Estimated by a model fitted to DFT

[ML-estimated r²SCAN+rVV10] Pd-terminated delafossite-type PdCoO₂(0001) covered by Ag(001) (remark: this method has passed no lab check, and failed one on pairs that react): work of separation = 3.16 J/m²
[ML-estimated r²SCAN+rVV10] P63/mmc Be(0001) on P4/mcc NbTe4(100): work of separation = 0.55 J/m²